Neural-network predictions (not calculations):

[ML-HSE06] Au17GaAl18S36 (P-6m2, no. 187): estimated E_gap = 1.69 eV
[ML-r²SCAN, quasi-harmonic to first order] KAgO (I4/mmm, no. 139): mean linear thermal expansion coefficient at room temperature from r2SCAN = 18.5 10⁻⁶/K
[ML-r2SCAN] Hf7ThO16 (P1, no. 1) (remark: without LO-TO splitting): ω_max(Γ) = 748 cm⁻¹
[ML-HSE06 + spin-orbit coupling] Al0.9375Ga0.0625Sb/Zn0.9375Mg0.0625Te on InP(110) (remark: this method failed a lab check): VBO (Al0.9375Ga0.0625Sb relative to Zn0.9375Mg0.0625Te) = 0.57 eV
[ML-r²SCAN+rVV10] TiN(110) contact to 1L-PtSe2: work of adhesion W_adh for rigid separation = 1.72 J/m^2
[ML-HSE06] TeS (Pnma), In on Te's site (remark: further charges may be stable): (+/0) defect level above the top of the valence band = 0.36 eV
[ML-r²SCAN+U and HSE06] MnZrSb2O8 (Cc, no. 9): static k value = 14.9
[ML-r2SCAN] amorphous Zr55Nb45 (remark: a learned potential made the glass; the modulus is about 15% above a fully relaxed glass's): elastic modulus = 70 GPa
[ML-HSE06] La2S2Se (P-3m1, no. 164), Pr_La center (remark: further charges may be stable; 4f levels left out): (0/-) defect level above the top of the valence band = 2.90 eV
[ML-HSE06] (201) KCr5S8 surface (C2/m, no. 12), from the bulk band edges: E_vac − E_VBM = 5.31 eV
[an ML model of the study of adsorption in HSE06+D4 (starting from r²SCAN's structures)] (010) MnSbPoO6 surface (Cc, no. 9): ΔE_ads(H2O) at the HSE06-D4 level = -1.19 eV
[an ML model of the study of adsorption in HSE06 (starting from r²SCAN's structures)] Ni8ThSi7 (P-1), (1-11) surface: S adsorption energy (HSE06) = -2.03 eV
[ML-r²SCAN+rVV10] a-ScSrON (35.6 at.% Sc, 11.2 at.% Sr, 30.3 at.% O and 22.9 at.% N) (remark: a learned potential made the glass): energy of formation from the elements = -2.71 eV/atom
[ML-r²SCAN+rVV10 with HSE06 band edges] Cu(110) contact to 1L-TiS3 (remark: this method failed a lab check): electron injection barrier = 0.20 eV
[ML-HSE06] Ti6CuBi2 (P-62m, no. 189): estimated E_gap = 0.00 eV
[ML-r2SCAN] Mo3Tl on amorphous HfO2 (remark: a learned potential made the glass): work of adhesion Wad for rigid separation = 0.96 J/m^2